- YScAs (space group P4/nmm): ML-r2SCAN elastic stiffness constant C11 146 GPa
- Hf₆Zn₃PdPt₂ (space group P3̄1m): ML-r2SCAN elastic stiffness constant C11 220 GPa
- HgSi₂ (space group P3̄m1): ML-r2SCAN+rVV10 elastic stiffness constant C11 152 GPa
- Ce₄GeS₂Se (space group P2/m): ML-r2SCAN+rVV10 elastic stiffness constant C11 121 GPa
- Sc₆IrGa₅ (space group Cmmm): ML-r2SCAN elastic stiffness constant C11 186 GPa
- Ca₂Al₁₆Sn (space group R3m): ML-r2SCAN elastic stiffness constant C11 104 GPa
- CaYNb₁₂Pt₄Rh₂ (space group P4mm): ML-r2SCAN elastic stiffness constant C11 275 GPa
- Ag₈Au₂Zn (space group C2/m): ML-r2SCAN elastic stiffness constant C11 154 GPa